# Predictions of a model fitted to DFT for known or invented materials

* Zn2PdO4 (Cmmm): ML-DFT-r2SCAN electronic permittivity 6.2